Output of a DFT surrogate for known or invented materials (not simulated directly).

With ML-r²SCAN+rVV10, we obtain for kesterite Ag₂ZnSiSe₄ a zero point energy of 29.4 meV/atom.
With ML-r²SCAN, we obtain for tetragonal Hf₃Ta₂Mn₂Si₂C₂ (P4/nmm) a volume of 14.5 Å³/atom.
With ML-r²SCAN+U shifted to the HSE06 gap, we obtain for rhombohedral CaNiPt₃O₈ (R-3m) a birefringence at long wavelengths of 0.29.
Calculations on monoclinic YSc₅Sb₆ (C2/m) with ML-r²SCAN+rVV10 yield a reflectance (633 nm) of 43.8 %.
With ML-r²SCAN+rVV10, we obtain for Ba5Te3As4S6O2 (C2/c) a predicted least direct gap of 1.46 eV.
Calculations on tetragonal Rb₂CaP₄O₁₂ (P4/nbm) with ML-r²SCAN yield a strongest infrared line of 974 cm-1.
With ML-r²SCAN, we obtain for trigonal Sc₃SiSe₂ (P-3m1) a rms Fermi velocity of 5.91 ×10⁵ m/s.
With ML-r²SCAN+rVV10, we obtain for a LaBi(100)/Ti₃AlN(110) stack a contact potential of 0.35 eV.
Calculations on In6Ge3SeS2 (Pmn21) with ML-r²SCAN+rVV10 yield a Debye temperature of the mean phonon frequency of 279 K.
With ML-r²SCAN with spin–orbit coupling, we obtain for trigonal SrSb₂O₆ (P-31m) a conduction spin splitting coefficient α of 0.0000 eV Å.
With ML-r²SCAN+rVV10, we obtain for CaMg2CdBi2 (Pmc21) an interband ε2 (0.5 eV) of 11.2.
Calculations on Hf4AlSnC2 (I-42m) with ML-r²SCAN yield a Debye temperature of 385 K.